At the ML-HSE06 hybrid DFT level, Cu2Ga2SeS3 [C2] shows a refractive index of 2.59.
According to ML-r2SCAN meta-GGA, cobalt triantimonide skutterudite has a refractive index of 5.14.
According to ML-r²SCAN+U and HSE06, In₃YCa₂S₈ [P3m1] has a refractive index of 2.24.
At the ML-HSE06, of the electrons alone, at long wavelengths level, LiFe₂O₅B [Pbam] shows a refractive index of 2.07.
At the ML-HSE06 hybrid DFT level, Ca3HfZn6Ga6S20 [P-4m2] shows a refractive index of 2.23.
At the ML-HSE06, of the electrons alone, at long wavelengths level, HgAl₂Mg₂Li₄Ge₂O₁₂ [P3m1] shows a refractive index of 1.82.
According to ML-HSE06, of the electrons alone, at long wavelengths, ErAgTe2O8 [P42/m] has a refractive index of 1.97.
At the ML-r²SCAN and HSE06 level, SnEu₂S₄ [P2₁] shows a refractive index of 2.40.
According to ML-HSE06 hybrid DFT, ZnLuCsSe₃ [Fmm2] has a refractive index of 2.23.
At the ML-HSEsol, of the electrons alone, at long wavelengths level, Al₅Sb₃Te₃ [Cm] shows a refractive index of 2.92.
At the ML-r²SCAN and r²SCAN+rVV10 level, silver aluminium sulfide (AgAlS₂) [I4̄2d] shows a refractive index of 2.31.
At the ML-r2SCAN meta-GGA level, BaHo2PtO5 [C2] shows a refractive index of 2.24.
According to ML-HSE06 hybrid DFT, ScBiSiO₅ [P2₁/c] has a refractive index of 1.99.
At the ML-HSE06 hybrid DFT level, AlZn3InS6 [Fmmm] shows a refractive index of 2.30.
According to ML-HSE06 hybrid DFT, molybdenum ferrite (Fe₂MoO₄) [C2/m] has a refractive index of 2.53.
According to ML-r²SCAN+U and HSE06, Ga₃YBa₂O₈ [P4/mmm] has a refractive index of 1.92.
According to ML-r2SCAN meta-GGA, terbium stannate (Tb₂Sn₂O₇) [Fd3̄m] has a refractive index of 2.02.
According to ML-r²SCAN and HSE06, Nb3Al2Cu3F24 [P-3] has a refractive index of 1.71.
At the ML-r²SCAN+U and HSE06 level, Mn₈Mg₁₁O₁₉ [Cm] shows a refractive index of 1.90.
At the ML-r2SCAN meta-GGA level, LaIn₂YO₆ [R3] shows a refractive index of 2.06.
At the ML-B3LYP, of the electrons alone, at long wavelengths level, Cd4TeS3 [P-43m] shows a refractive index of 2.40.
At the ML-HSE06 hybrid DFT level, lithium triniobate (LiNb₃O₈) [Cmcm] shows a refractive index of 1.99.
According to ML-r²SCAN and r²SCAN+rVV10, Mg2PtSe4 [Pnma] has a refractive index of 3.07.
At the ML-HSE06 hybrid DFT level, Bi₂O₅S [Aem2] shows a refractive index of 2.11.